Surrogate-model predictions

Cu3Au (111) with a PtSn2 (111) overlayer / ML-r2SCAN+rVV10 / work of interfacial separation: 1.76 J m⁻²
CuZn (110) on top of N-terminated TaN (11−21) (ε-TaN structure) / ML-r2SCAN+rVV10 (remark: this method has passed no lab check, and failed one on pairs that react) / work of separation (WoS): 2.12 J m⁻²
I4/mcm Fe2B(101) on Fd-3m Ge(110) / ML-r2SCAN+rVV10 (remark: this method failed a lab check: work of separation) / work of interfacial separation: 2.53 J m⁻²
P4/nmm ThOSe(001) on Pa-3 PtP2(100) / ML-r2SCAN+rVV10 / work of interfacial separation: 1.22 J m⁻²